Rough figures, taken from calculations and perturbed at random

## MgO (magnesium monoxide) [Fm3̄m, #225], (F_O–Vac_O) defect complex
approximate HSE results
remark: at or just beyond a band edge in HSE06
(+1/0) charge transition level above the VBM: 6.51 eV

## diamond cubic elemental silicon, (Ge_Si–Nᵢ) defect complex
approximate HSE results
(0/−1) charge transition level above the VBM: 0.66 eV

## α-aluminum(III) oxide, Fe_Al
approximate HSE results
(0/−1) charge transition level above the VBM: 4.75 eV

## baddeleyite-type hafnium(IV) oxide, (Sr_Hf–Sr_Hf) defect complex
approximate HSE results
remark: the host may rearrange around Sr_Hf–Sr_Hf(0); the host may rearrange around Sr_Hf–Sr_Hf(-2)
(0/−2) charge transition level above the VBM: 1.01 eV

## cubic scandium sesquioxide, (Mg_Sc–Mg_Sc) defect complex
approximate HSE results
remark: the host may rearrange around Mg_Sc–Mg_Sc(+1)
(+1/0) charge transition level above the VBM: 0.66 eV

## monoclinic ZrO2 [P21/c], O vacancy
approximate HSE results
(0/−1) charge transition level above the VBM: 5.18 eV

## InGaZnO₄ (indium gallium zinc oxide) [P2/m, #10], (Ga_Zn–N_O) defect complex, ordered arrangement of the alloy atoms
approximate HSE results
remark: Ga_Zn–N_O(+4) may not be converged
(+4/+1) charge transition level above the VBM: 0.29 eV

## β-Ga2O3 [C2/m], Li on Ga's site next to Ti on Ga's site
approximate HSE results
(+2/+1) charge transition level above the VBM: 0.59 eV